sodium tantalate (NaTaO₃) (space group Pna2₁) (at 300 K) was studied in ML-DFT-r2SCAN, where its κ_L equals 3.42 W/m-K.
Ni2Sn3 (space group P-3m1) was studied in ML-DFT-r2SCAN, where its daylight transmission at 10 nm thickness equals 19.8 %.
Within ML-r2SCAN+rVV10, monoclinic Ag₂ZnSiO₄(010)/trigonal SiO₂(10-10) is found to have a d_min (film–substrate) of 1.62 angstrom.
Within ML-DFT-r2SCAN, V₆TaCo (space group Pm-3) is found to have an interband part of Im ε(ω) at a photon energy of 5 eV of 11.2.
LaCaMg₂In₄ (space group P2/m) was studied in ML-DFT-r2SCAN, where its elastic tensor component C12 equals 31 GPa.
MgCu₂ThS₄ (space group C2/c) was studied in ML-DFT-HSE06, where its predicted E_g^dir equals 2.53 eV.
Ca₂PtAl (space group R3m) was studied in ML-r2SCAN+rVV10, where its cohesive energy of the solid equals 4.28 eV/atom.
Within ML-DFT-r2SCAN, SrAl₂O(InO₃)₂ (space group I422) is found to have an ω_max of 899 1/cm.